These calculated values have been blurred a little, so none is exact.

Turning to diffusion of the Mg_Co-Vac_Co complex in hcp cobalt, the approximate r2SCAN activation energy of the diffusion coefficient amounts to 2.4 eV.
In this work, the p-type Schottky barrier for TaNi2Ga on AlP(001) (remark: this method failed its lab check) at the approximate r2SCAN with HSE06 band edges level is about 1.23 eV.
The interfacial segregation energy (Si bulk reference) for arsenic occupying germanium or silicon sites at the interface of silicon grown on (001)-oriented Si0.75Ge0.25 (1.66 x 10^14 cm^-2) (remark: the alloy is an ordered stand-in), according to approximate HSE06, is about 0.01 eV.
Entry for In migration by the vacancy mechanism in YOF (R-3m, rhombohedral, on Y's site, paired with a vacancy of Y, charge -3): approximate HSE06 highest TS energy among impurity hops = about 1.83 eV.
In approximate r2SCAN+rVV10, the work of adhesion W_adh for rigid separation associated with a RuAl(110) contact to 1L-α-In2Se3 (tetrahedral In down) (remark: the sheet didn't stay whole) is about 2.67 J/m².
For N on O's site next to Si on Ga's site in InGaZnO4 (P2/m, an ordered alloy), the complex binding energy (neutral defects, positive if bound) expected from approximate HSE06 is 1.4 eV.
Result for Hf diffusing interstitially in ordered crystalline IGZO (4+ charge state) (remark: In r2SCAN a form with the displaced host atom further from the guest, or the host further rearranged, lies up to 0.9 eV below the lowest compact form), approximate r2SCAN level, [0 1 0] migration barrier: 1.78 eV.
What does approximate HSE06 give for the metastable E(+/0) - E_VBM of an O vacancy defect complexed with a Be dopant on a Ga site in β-gallium oxide? 4.06 eV.
At the approximate r2SCAN level, the ΔE for impurity transfer (bulk Ge → bulk Si0.5Ge0.5) for substitutional Tl on Ge or Si sites at the Si0.5Ge0.5/Ge(001) interface (1.55 x 10^14 cm^-2) (remark: the alloy is an ordered stand-in) is about 0.17 eV.
